Output of a DFT surrogate for real and hypothetical materials:

Within ML-r²SCAN, the (001) face of Ca₂ScHf₈ intermetallic [P4/mmm, no. 123] is found to have a workfunction of 2.61 eV.

Ru₄Rh₃Fe₂ intermetallic [C2/m, no. 12] was studied in ML-r²SCAN, where its free-carrier plasma frequency equals 3.32 eV.

The dilute limit of La doping in Ag (silver) [I4̄3m, no. 217] was studied in ML-r²SCAN, where its impurity solution energy relative to its pure element equals -0.16 eV.

Within ML-r²SCAN, RbSrMn₄As₄ (rubidium strontium manganese arsenide) [P4/mmm, no. 123] is found to have a B0 of 36.5 GPa.